Approximate values from a learned model for materials that may not exist.

ML-r²SCAN run on triclinic CdCuB₃Se₄S₂ (P1) finished: CBM effective mass = 0.51 m_0
ML-r²SCAN run on orthorhombic Gd₂(GeN₂)NCl (Pbca) finished: CBM effective mass = 1.51 m_0